Estimated by a model fitted to DFT

Task: estimate the estimated HSE06 result for a Cr_i interstitial beside S at a C site in C (space group Fd-3m).
Answer: pair binding energy (S_C(0) + Cr_i(+1) → S_C–Cr_i(+1)) 2.5 eV

Task: estimate the estimated DFT-HSE06 result for Re on Mo's site next to interstitial vanadium (V, which isn't a vacancy) in 2H-MoS2 (space group P63/mmc).
Answer: binding energy for ($\mathrm{Re_{Mo}}$–$\mathrm{vanadium_{i}}$)$^{•}$ formed from $\mathrm{Re_{Mo}}^{×}$ + $\mathrm{vanadium_{i}}^{•}$ (> 0 is attractive) 0.34 eV

Q: What does ML-HSE06 give for Lu on the Al sublattice as a nearest neighbour of the Ni interstitial in α-Al2O3 (remark: shallow levels aren't counted)?
A: The +3/+2 thermodynamic level below the CBM is 7.28 eV.

Task: estimate the ML-estimated HSE06 result for the first-neighbour pair formed by one B atom in place of a host Ga atom and one Na atom in an interstitial position in wurtzite GaN.
Answer: binding energy (attraction positive) for B_Ga(0) + Na_i(+1) → B_Ga–Na_i(+1) 0.26 eV

Task: estimate the ML-predicted HSE06 result for substitutional Ti on the Hf site in the first coordination shell of substitutional W on the Zr site in Hf0.5Zr0.5O2 in hafnia's polar orthorhombic form, with Hf and Zr in alternate (001) planes.
Answer: binding energy of the complex formed via Ti_Hf(+1) + W_Zr(+2) → Ti_Hf–W_Zr(+3) 0.08 eV

Q: What does estimated r2SCAN give for diffusing Ni interstitials [+1] in HfO2 (space group P21/c) (monoclinic)?
A: The energy barrier for diffusion (excluding formation) is 2.7 eV.

Q: What does ML-HSE06 give for Zr on Si's site next to interstitial vanadium (V, which isn't a vacancy) in α-quartz SiO2 (space group P3221) (remark: shallow levels aren't counted)?
A: The transition level ε(+/0) measured down from the CBM is 2.5 eV.

Q: What does ML-r2SCAN give for vacancy-mediated Ta diffusion in ZrO2 (space group P42/nmc) (tetragonal, on Zr's site, paired with a vacancy of Zr, charge -3)?
A: The migration barrier is 3.42 eV.

Task: estimate the estimated HSE06 result for a nearest-neighbor pair of a Cu atom at an interstitial site and interstitial Co in diamond cubic Si (space group Fd-3m).
Answer: binding energy of the +1 complex 0.29 eV

Task: estimate the estimated HSE06 result for the S_O-H_i complex in rutile TiO2.
Answer: complex binding energy, S_O(+4) + H_i(+1) → S_O–H_i(+5) 0.12 eV

Q: What does estimated HSE06 give for Ti at an In site beside Be replacing an In atom in zinc-blende InP?
A: The binding energy (positive if they attract) (Be_In(-1) + Ti_In(+1) → Be_In–Ti_In(0)) is 0.26 eV.

Q: What does ML-predicted HSE06 give for an empty N lattice site with I occupying one O site as its nearest neighbour in orthorhombic Si2N2O?
A: The binding energy (positive if they attract) (Fermi level at the valence band's top) is -0.69 eV.

Task: estimate the ML-HSE06 result for the nearest-neighbour configuration of one Mg atom in place of a host Ca atom and the Ta-on-Ca substitution in fluorite CaF2.
Answer: binding energy of the -3 complex 0.16 eV

Task: estimate the ML-HSE06 result for Na in place of one Mg atom beside an Ag atom occupying a Mg site in MgO (space group Fm-3m).
Answer: E_B (neutral) 0.98 eV

Q: What does estimated HSE06 give for the first-neighbour pair formed by substitutional Au on the Ge site and an empty Ge lattice site in germanium?
A: The pair binding energy (Au_Ge(-1) + v_Ge(-2) → Au_Ge–v_Ge(-3)) is 1.37 eV.

Task: estimate the estimated HSE06 result for a single Fe atom replacing In as a nearest neighbour of S occupying one O site in cubic In2O3.
Answer: binding energy (positive if they attract) (between neutral defects) 0.37 eV